Machine-learning estimates, not calculations

## P6422 TaSi2(10-10) on R3m CsGeI3(11-20)
estimated r2SCAN+rVV10 results
remark: this method failed a lab check: work of separation
interfacial work of separation: 1.1 J/m²

## I4122 CdAs2(100) on Fm-3m Be2C(111)
estimated r2SCAN+rVV10 results
interfacial work of separation: 0.57 J/m²